Machine-learned estimates follow: all values approximate what the named method would give, and none is a calculation or measurement. Some random noise has been added.

According to ML-predicted r2SCAN, the energy of segregation (dopant at the optimal interface site minus dopant in the semiconductor) for the Ni3Ge/Si(111) interface with Ge occupying one Si site (remark: an idealized interface) equals 0.0 eV.
The ML-predicted r2SCAN prediction for the dopant segregation energy of an extra Ag atom between lattice sites placed at the a-PrYO3-on-Ge(001) interface (remark: an idealized interface; a learned potential made the glass) is about -1.15 eV.
The short answer is that the ML-predicted r2SCAN dopant segregation energy for N on the Ge sublattice at the WSi2 (MoSi2 type)/Ge(110) interface (remark: an idealized interface) is -2.6 eV.
Turning to interstitial Sc at the interface of SiGe3(001) with an overlayer of a-Dy0.6Hf0.4O1.7 (remark: an idealized interface; a learned potential made the glass), the ML-predicted r2SCAN interfacial dopant segregation energy amounts to -6.15 eV.
[ML-predicted r2SCAN] The segregation energy per dopant atom for a single Fe interstitial in the interfacial region of Pt (fcc)/Ge(110) (remark: an idealized interface) is -2.4 eV.
Going by ML-predicted r2SCAN, the bulk-to-interface transfer energy (dopant energy at the best interface site minus that in the semiconductor) for a single Si atom replacing Ge at the boundary between Ge(001) and a film of LaGe (relaxed from COD 7222537) (remark: an idealized interface) should be 0.02 eV.
The bulk-to-interface segregation energy for substitutional In at the interface between Pt3Si and SiGe(001) (remark: an idealized interface), according to ML-predicted r2SCAN, is about -1.5 eV.
For the Ti_i defect in the interfacial region of Zr3Si2 (U3Si2 type)/Ge(111) (remark: an idealized interface), the interfacial dopant segregation energy expected from ML-predicted r2SCAN is -2.82 eV.
In this work, the dopant segregation energy for the Al_Si substitutional defect at an interface site in the Ni3Sb/Si(111) stack (remark: an idealized interface) at the ML-predicted r2SCAN level is -1.27 eV.
Estimated dopant segregation energy (best interface site relative to the semiconductor interior, negative if the interface is preferred) for Pd at an interstitial site at the boundary between Si(001) and a film of a-Hf0.5Zr0.5O1.45N0.36 (remark: an idealized interface; a learned potential made the glass) (ML-predicted r2SCAN): about -0.54 eV.
